Neural-network predictions for known or invented materials (not simulated directly):

We ran ML-r2SCAN+rVV10 on monoclinic Ag₇GaIn₇Al₈Ge₇Sb₉ (space group P2₁) and found that its incompressibility is 63 GPa. When cubic AlAuRuSc (space group F-43m) is calculated with ML-r2SCAN, the incompressibility is 160 GPa. We ran ML-r2SCAN on orthorhombic Ca₃ScSi₃Pt₂ (space group Amm2) and found that its incompressibility is 84 GPa. We ran ML-r2SCAN+rVV10 on triclinic Al₅As₃S₃ (space group P-1) and found that its incompressibility is 49.4 GPa. When monoclinic Pt₂Ga₈Zn₃Ta₂Zr (space group C2/c) is calculated with ML-r2SCAN, the incompressibility is 138 GPa. When monoclinic Bi₃TlTe₂F₆ (space group Pc) is calculated with ML-r2SCAN+rVV10, the incompressibility is 36.8 GPa. When tetragonal Ta₂N (space group I4₁/amd) is calculated with ML-PBEsol, the incompressibility is 300 GPa. When cubic NaB₆ (space group Pm-3m) is calculated with ML-PBEsol, the incompressibility is 137 GPa.